Estimated by a model fitted to DFT

{"compound": "Ta5B6 (010) on a MoSi2 (001) substrate", "method": "ML-estimated r²SCAN+rVV10", "ideal work of separation (W_sep) [J m-2]": 4.09}
{"compound": "Pt3Sn (111) bonded to Si3N4 (10−10) (β-silicon nitride type)", "method": "ML-estimated r²SCAN+rVV10", "remark": "this method failed its lab check", "separation work [J m-2]": 2.15}
{"compound": "I4/mmm SrGa4(112) on C2/m TiO(20-1)", "method": "ML-estimated r²SCAN+rVV10", "ideal work of separation (W_sep) [J m-2]": 1.53}
{"compound": "LaCuO3 (10-14) on a cubic CdSe (110) substrate", "method": "ML-estimated r²SCAN+rVV10", "remark": "this method failed a lab check: work of separation", "ideal work of separation (W_sep) [J m-2]": 0.83}